Surrogate-model predictions

| Crystal | Theory | Remark | Result |
|---|---|---|---|
| P-3m1 Tm2O2S(0001) on top of P63/mmc WS2(0001) | ML-r²SCAN+rVV10 | - | interface separation energy 0.36 J m-2 |
| C2/m TaAs2(10-1) on top of Pmmn Cu3Al(100) | ML-r²SCAN+rVV10 | - | interface separation energy 1.82 J m-2 |
| I41md NbP(001) on top of I4/mmm Gd2BiO2(001) | ML-r²SCAN+rVV10 | - | interface separation energy 2.67 J m-2 |
| Im-3m Nb(100) on top of P4/mmm FePt(001) | ML-r²SCAN+rVV10 | - | interface separation energy 4.87 J m-2 |
| P4/mmm FePt(100) on top of Pnma NaMgF3(001) | ML-r²SCAN+rVV10 | this method failed a lab check: work of separation | interface separation energy 0.74 J m-2 |
| P63/mcm Nb5N6(0001) on top of F-43m HfPdSn(100) | ML-r²SCAN+rVV10 | this method failed a lab check: work of separation | interface separation energy 2.2 J m-2 |
| Hf(0001)/C(111) (diamond type) stack | ML-r²SCAN+rVV10 | this method failed its lab check | work of interfacial separation per unit area 3.1 J m-2 |
| P4132 Ta3Al2C(110) on top of P6222 TaGe2(10-10) | ML-r²SCAN+rVV10 | - | interface separation energy 3.71 J m-2 |